Surrogate-model predictions for materials that may not exist:

Compound  Space group  Case  Theory  Result
Al2SeO6  Pnnm  -  ML-r²SCAN shifted to the HSE06 gap  refractive index at 589 nm 1.84
monoclinic Sc<sub>2</sub>VCdSN<sub>4</sub>  Pc, No. 7  -  ML-r²SCAN+rVV10  elastic constant (C12) 95 GPa
orthorhombic Mg<sub>3</sub>Sn<sub>2</sub>O<sub>7</sub>  Immm, No. 71  evaluated at temperature T = 300 K  ML-r2SCAN meta-GGA  heat capacity weighted anharmonic linewidth percent of frequency 1.41
triclinic Sc<sub>2</sub>Zr<sub>3</sub>Ir<sub>2</sub>  P1, No. 1  -  ML-r2SCAN meta-GGA  largest spin moment within a sphere 0.16 μB
Ti8V2Cd3Hg6O30  P-1  -  ML-r2SCAN meta-GGA  log moment slope with log volume 0.33
tetragonal VCr<sub>2</sub>Co<sub>5</sub>  I4/mmm, No. 139  -  ML-r2SCAN meta-GGA  permittivity at 633 nm (ε2) 35.8
Ni6Ge2Sb  Fmmm  -  ML-r2SCAN meta-GGA  plasmonic quality −ε1/ε2 at 633 nm 0.30
monoclinic La4MgPS2  P2/m  -  ML-r²SCAN+rVV10  reflectance (650 nm) 36.3 %